Please note that all values here are machine-learned estimates of the indicated method's results, not actual calculations or measurements. Some random noise has been added.

Result for a Cr–N defect pair (Cr_Ge–N_Ge) in α-germanium, estimated HSE06 level, binding energy (positive if they attract) (between neutral defects): about 2.4 eV.
When Na_{B}-Ge_{B} in cubic BAs (F-43m) is treated with estimated HSE06, the binding energy of the complex (neutral pair from neutral constituents, energy cost of separating the pair) is about 1.6 eV.
The short answer is that the estimated r²SCAN+rVV10 relaxed work of separation for La(111) on B-terminated ZrB$_{2}$(0001) with Cr at a coverage of 0.57 ML between them (remark: this method has passed no lab check, and failed one on pairs that react) is about 4.91 J m-2.
In the estimated r²SCAN description of the Cu(111)/β-gallia-structured Ga$_{2}$O$_{3}$(010) boundary decorated with 6.5 atoms of Ti per square nanometre (remark: not checked against measurements), the relaxed film-substrate work of separation is 2.6 J m-2.
The binding energy of the complex for neutral defects (energy released on pairing) for substitutional H complexed with substitutional Nb in germanium (Ge), according to estimated HSE06, is about 2.7 eV.
The binding energy (positive if they attract) (between neutral defects) that estimated HSE06 assigns to the Na_{i}–Sr_{Ti} pair in rutile TiO2 is 3.5 eV.
